Calculated results with some random noise added

* silicon, B_Si-Ga_Si pair: approximate HSE06 binding energy (positive if they attract) (B_Si(-1) + Ga_Si(-1) + h⁺ → B_Si–Ga_Si(-1)) -0.13 eV
* cubic diamond (C), B in place of one C atom paired with a H_i interstitial: approximate HSE06 binding energy (positive if they attract) (B_C(-1) + H_i(-1) → B_C–H_i(-2)) -1.06 eV
* wurtzite GaN, Al_Ga-Mn_Ga pair: approximate HSE06 binding energy of the 0 complex 0.04 eV
* monoclinic HfO2, nearest-neighbor pair of substitutional tin on the hafnium sublattice and a Sc_Hf substitution: approximate HSE06 fixed-charge binding energy (q = -3) -0.25 eV